Estimates, from a fitted model

Columns: ML-estimated forbidden gap [electronvolts]; ML-estimated rigidity modulus [GPa]; ML-estimated thermal conductivity [W/(m K)]; ML-estimated Debye temperature [K]
AgLuRb₃PO₆ 3.5 23.2 0.88 260
YbMg₂O₆As 3.9 67 4.67 511
SiN₀.₁P₁.₉ 1.7 49.8 8.3 511
K₀.₈Li₀.₂Nb₃Se₂O₁₂ 3.5 32.6 1.64 353
In₂PdS₄ 1.4 20.7 2.63 225
CuIn₀.₂₃Al₀.₇₇S₂ 2.7 32.1 2.03 341
SnTl₄Se₃ 0.35 15.5 0.51 134
CsPr2Ag3O5 2.8 24.9 1.30 231
Bi0.22Sb1.78Se2.73S0.27 1.1 15.2 0.65 176
TaS4 1.1 14.5 3.82 197
CoSrSO 1.4 33.8 2.60 306
Lu2ZnIrO6 1.0 57 3.31 348
Ca0.95Mg0.05YCuSe3 2.0 26.6 1.35 245
CaBi₀.₉In₀.₁ClO₂ 3.5 21.7 1.48 237
PrBH₆ 3.4 28.0 2.85 404
Cd₃Rb₂P₄O₁₄ 4.8 28.8 1.73 350
BiCuSeCl₂ 1.2 17.5 0.82 192
InTm₃S₆ 2.3 30.4 1.80 261
Li₁.₄SrMnCu₀.₆S₄ 1.5 24.7 1.40 305
LiAl₀.₇Fe₀.₃B₁₄ 1.6 182 18.1 1180
Ag₄Rb₂Se₃ 1.0 12.7 0.385 159
Ga₂Li₂Se₆Ge 2.6 18.0 2.04 238
Hf₃K₄O₁₄ 4.9 29.7 2.79 335
Ga₂Ge₀.₉Sn₀.₁S 1.4 32.3 2.93 314